crystal; space group; method; high-frequency dielectric constant
TlInCu2O5; P21/m; ML-r2SCAN and HSE06; 5.2
triclinic Be4Zn2Si4S7O7; No. 1; ML-hybrid DFT (HSE06); 3.7